Predictions of a model fitted to DFT for materials that may not exist (not calculations):

[ML-HSE06] Y2ZnZrO6 in #148, (0001) slab, from the bulk band edges: ionization energy = 6.71 eV
[ML-r²SCAN+rVV10] TlSmTe2 in #166, (01-12) slab, from the bulk band edges (remark: 4f levels left out): ionization energy = 4.77 eV
[ML-r²SCAN+rVV10] Ba4SiSnSe8 in #18, (0 0 1) slab, from the bulk band edges: ionization energy = 4.53 eV
[ML-HSE06] Al2CS in #122, (1 1 0) slab, from the bulk band edges: ionization energy = 6.28 eV
[ML-HSE06] Sr2Pb3O8 in P63mc, (11-20) surface, from the bulk band edges: ionization energy = 6.65 eV
[ML-HSE06] Ba2SrPN in #11, (1 0 -1) slab, from the bulk band edges: ionization energy = 2.46 eV
[ML-HSE06] Ba3Al2Hg2BrN5 in #9, (2 0 -3) slab, from the bulk band edges: ionization energy = 3.83 eV
[ML-HSE06] K2V3O9 in P21, (100) surface, from the bulk band edges: ionization energy = 7.17 eV
[ML-HSE06] Mn2N2S6 in #14, (1 0 0) slab, from the bulk band edges: ionization energy = 6.01 eV
[ML-r2SCAN] Co2ZrTiO6 in #107, (1 0 0) slab, from the bulk band edges: ionization energy = 5.70 eV
[ML-r²SCAN+rVV10] FrLaHgSe3 in #63, (1 1 0) slab, from the bulk band edges: ionization energy = 4.62 eV
[ML-r²SCAN+rVV10] Ag2CdSiTe2Se2 in #42, (0 1 0) slab, from the bulk band edges: ionization energy = 5.42 eV